Output of a DFT surrogate for materials that may not exist (not calculations)

Calculations on Ag2TeI6 (space group P21/c) with ML-r²SCAN+rVV10 yield a hole mass of 1.60 m_e.
Calculations on Cs5FrBr6 (space group C2/m) with ML-r²SCAN+rVV10 yield a hole mass of 4.4 m_e.
With ML-r²SCAN, we obtain for Zn7As10 (space group Fdd2) a hole mass of 0.85 m_e.
With ML-r²SCAN+rVV10, we obtain for (Ge2H5N4)(NO3) (space group Cc) a hole mass of 6.3 m_e.
With ML-r²SCAN, we obtain for Cs2NaCoH6 (space group P-3m1) a hole mass of 48 m_e.
Calculations on CaCo3O(AsO4)3 (space group Aem2) with ML-r²SCAN+U yield a hole mass of 7.5 m_e.
With ML-r²SCAN, we obtain for CsAsO3 (space group P-1) a hole mass of 16.2 m_e.
With ML-r²SCAN+rVV10, we obtain for HgCd2ZnTe4 (space group P-4m2) a hole mass of 0.52 m_e.
With ML-r²SCAN, we obtain for ScHf3F15 (space group R-3c) a hole mass of 12.1 m_e.
Calculations on CaBi2Al2O7 (space group R32) with ML-r²SCAN yield a hole mass of 4.0 m_e.
With ML-r²SCAN+rVV10, we obtain for Tb(NO3)3 (space group P3221) a hole mass of 11.5 m_e.
Calculations on NiInTeO6 (space group P42nm) with ML-r²SCAN+U yield a hole mass of 2.28 m_e.
Calculations on AuSnAsSe3 (space group P-1) with ML-r²SCAN+rVV10 yield a hole mass of 0.60 m_e.
Calculations on Sr6YSc(BO3)6 (space group R-3) with ML-r²SCAN, without spin-orbit coupling, averaged at 300 K yield a mean hole mass of 12.5 mₑ.
With ML-r²SCAN, we obtain for Sr3YbRhO6 (space group Imma) a hole mass of 3.8 m_e.
With ML-r²SCAN, we obtain for Ca3HfC2O9 (space group Pnma) a hole mass of 4.9 m_e.